Machine-learning estimates, not calculations

1. monoclinic HfO2 (P21/c), one La atom in place of a host Hf atom with In on the Hf sublattice as its nearest neighbour: ML-estimated HSE06 neutral complex dissociation energy 1.25 eV